These calculated values have been blurred a little, so none is exact.

The approximate DFT-r2SCAN value of the migration barrier for 3D percolation for C migration by the interstitial mechanism in GaSb (F-43m, zinc-blende, charge 0) is 0.23 eV.
For the (0/-1) acceptor level above the valence band for a defect pair of hafnium-site tantalum and the hydrogen interstitial in o-hafnia (Pca2₁), the approximate PBE0 value is 6.02 eV.
Entry for InAlP₂(001) with a Ti₂Cu₃ overlayer (remark: this method failed its lab check): approximate r2SCAN with HSE06 band edges Φ_Bn = 1.07 eV.
If approximate r2SCAN+rVV10 with HSE06 band edges is used for PtSSe on MoTe2 (remark: this method failed a lab check: barrier for holes), the resulting valence band offset of the bottom layer with respect to the top layer is about 0.54 eV.
Evaluating the conduction band offset of the top layer with respect to the bottom layer for HfS₂/MgAl₂S₄ bilayer with approximate r2SCAN+rVV10 with HSE06 band edges gives about -1.86 eV.
For the upper-bound migration barrier for 3D percolation for Br migration by the interstitial mechanism in SnO2 (P42/mnm, rutile, charge -1) (remark: In r2SCAN a form with the displaced host atom further from the guest, or the host further rearranged, lies up to 0.5 eV below the lowest compact form), the approximate DFT-r2SCAN value is 0.63 eV.
Density functional theory with approximate DFT-HSE06 puts the [0 0 1] migration barrier for K migration by the interstitial mechanism in Si3N4 (P63/m, β-phase, charge +1) at 0.15 eV.
In the case of the hydrogen interstitial in diamond cubic silicon (Fd-3m), the (+1/-1) transition level above the valence band from approximate DFT-r2SCAN is about 0.40 eV.
Entry for Sr on Hf's site next to interstitial Li in monoclinic HfO2 (P21/c) (remark: at or just beyond a band edge in HSE06): approximate PBE0 (-1/-2) double acceptor level above the valence band = about 6.35 eV.
Entry for the Si₀.₁₂₅Ge₀.₇₈₁₂₅Sn₀.₀₉₃₇₅–Ge heterointerface on a (001) Ge substrate: approximate HSE06 + SOC valence band offset of the first layer with respect to the second layer = about -0.07 eV.
Property: ΔG_seg at grain boundaries; system: S in Pd at 700 K; approximate DFT-r2SCAN value: about -1.3 eV.
If approximate r2SCAN+rVV10 with HSE06 band edges is used for PtSeS/HfSe₂ bilayer, the resulting conduction band offset of the top layer with respect to the bottom layer is about -0.09 eV.
The conduction band offset of the top layer with respect to the bottom layer that approximate r2SCAN+rVV10 with HSE06 band edges assigns to WSeTe/WTeS bilayer is 1.39 eV.
When the Ga₀.₇₅Al₀.₂₅P–Ga₀.₃₇₅Al₀.₆₂₅P heterointerface on a (001) Al₀.₂₅Ga₀.₇₅P substrate is treated with approximate HSE06 + SOC, the valence band offset of the first layer with respect to the second layer is about 0.3 eV.
Evaluating the interfacial segregation energy relative to bulk GaAs for H as an interstitial at the interface of Al0.25Ga0.75As on GaAs(001) (1.56×10¹⁴ per cm²) with approximate DFT-HSE06 gives -0.01 eV.
When N migration by the vacancy mechanism in Ge (Fd-3m, diamond-cubic, on Ge's site, paired with a vacancy of Ge, charge -1) (remark: At the lowest form or the saddle a carrier is only weakly bound, and spreads over much of the supercell) is treated with approximate DFT-HSE06, the migration barrier for 3D percolation is 2.6 eV.
When a defect pair of aluminum-site silicon and the aluminum vacancy in zinc-blende aluminum arsenide (remark: Si_Al–v_Al can rearrange into a lower defect; v_Al can rearrange into a lower defect) is treated with approximate DFT-HSE06, the binding energy (positive if bound) for neutral pair from neutral constituents is 1.82 eV.
Note on Cd in place of Al, Ga or In at the interface of In0.5Al0.5As on In0.5Ga0.5As(001) (1.44×10¹⁴ per cm²): interfacial segregation energy relative to bulk In₀.₅Al₀.₅As with approximate DFT-HSE06 is -0.13 eV.
